Estimated by a model fitted to DFT

{"formula": "YIr2(111)/CdAs2(100) junction", "xc": "ML-predicted r2SCAN+rVV10", "remark": "this method failed a lab check: work of separation", "work of separation [J/m²]": 2.96}
{"formula": "ScPd3(110)/NbC(100) junction", "xc": "ML-predicted r2SCAN+rVV10", "work of separation [J/m²]": 2.55}
{"formula": "P-6m2 WC(10-10) on P4/nmm PrOCl(001)", "xc": "ML-predicted r2SCAN+rVV10", "remark": "this method failed a lab check: work of separation", "work of separation [J/m²]": 0.42}
{"formula": "LaCuO3(11-20)/AlN(11-20) junction", "xc": "ML-predicted r2SCAN+rVV10", "remark": "this method failed a lab check: work of separation", "work of separation [J/m²]": 2.41}
{"formula": "Pt(111)/SrTl(100) junction", "xc": "ML-predicted r2SCAN+rVV10", "work of separation [J/m²]": 3.17}
{"formula": "Fm-3m Al(111) on P63/mmc MnAs(10-11)", "xc": "ML-predicted r2SCAN+rVV10", "work of separation [J/m²]": 1.83}
{"formula": "NbRu(101)/MnPt(001) junction", "xc": "ML-predicted r2SCAN+rVV10", "work of separation [J/m²]": 4.21}
{"formula": "LaInO3(001)/CaCl2(010) junction", "xc": "ML-predicted r2SCAN+rVV10", "work of separation [J/m²]": 1.18}
{"formula": "NbRh3(110)/FePd(101) junction", "xc": "ML-predicted r2SCAN+rVV10", "work of separation [J/m²]": 4.04}
{"formula": "Fm-3m Ir(100) on F-43m ScAuSn(110)", "xc": "ML-predicted r2SCAN+rVV10", "remark": "this method failed a lab check: work of separation", "work of separation [J/m²]": 4.27}
{"formula": "Cu3Al(021)/ZnO(10-10) junction", "xc": "ML-predicted r2SCAN+rVV10", "remark": "this method failed a lab check: work of separation", "work of separation [J/m²]": 1.78}
{"formula": "P63/mmc Cr2AlC(0001) on F-43m NiMnSb(111)", "xc": "ML-predicted r2SCAN+rVV10", "work of separation [J/m²]": 4.14}